Al2 Ga3 P3 S3 (Pmm2, no. 25) by ML-r²SCAN → electronic dielectric constant 6.5
Mn3In3Ni6Pd6Pb2 (P3m1) by ML-r²SCAN → plasma energy 4.5 eV
Bi1 Mg1 Nd3 O11 Si2 (P21, no. 4) by ML-r²SCAN → ε(0) 17
TiN(001) covered by Pb(111) by ML-r²SCAN+rVV10 (remark: this method failed a lab check) → interfacial work of separation 0.9 J m-2
Cr2 Ga9 P13 (Amm2, no. 38) by ML-HSE06 → predicted band gap Eg 0.3 eV
amorphous S56Mg25Y19 oxide by ML-r²SCAN (remark: a learned potential made the glass) → form. energy -2.7 eV atom⁻¹
Cr2 Mn6 O19 Ru2 S1 (C2/c, no. 15) by ML-r²SCAN+U → average electron effective mass 3 m₀
Al1 Ho1 Ni1 O4 (Imma, no. 74), neutral missing oxygen atom, under oxygen-rich conditions by ML-r²SCAN+U → defect formation enthalpy ΔHf 6.1 eV
Ce1 Ge1 Ni1 (P63/mmc, no. 194) by ML-r²SCAN → ΔHf -0.7 eV atom⁻¹
a-Ca2Nd2O5/4H-SiC stack by ML-r²SCAN with hybrid band edges (remark: a learned potential made the glass; this method failed a lab check; 4f levels left out) → Ec(Ca2Nd2O5) - Ec(4H-SiC) -0.4 eV
β-In0.25Ga1.75O3/β-AlGaO3 on β-Al0.75Ga1.25O3(010) by an ML model of a dielectric-dependent hybrid + spin-orbit coupling (remark: this method failed a lab check) → Ec(β-AlGaO3) - Ec(β-In0.25Ga1.75O3) 1.4 eV
monolayer WSSe (S side down) on Pd(111) by ML-r²SCAN+rVV10 with HSE06 band edges (remark: this method failed a lab check) → Schottky barrier to the conduction band 0.9 eV
K3 Lu1 O8 P2 (P21/m, no. 11) by ML-r²SCAN → electronic dielectric constant 2.6
Ga6 Nd1 Ni1 O18 V3 (P21/c, no. 14) by ML-r²SCAN → modulus of rigidity (G) 65 GPa
GaSb/Hg0.125Zn0.125Mg0.75Te heterostructure grown on InSb(110) by ML-HSE06 + spin-orbit coupling (remark: this method failed a lab check) → Ec(Hg0.125Zn0.125Mg0.75Te) - Ec(GaSb) 1.0 eV
single-layer Sb2Te3 on an AuIn2(111) electrode by ML-r²SCAN+rVV10 → unrelaxed work of separation W_sep 0.5 J m-2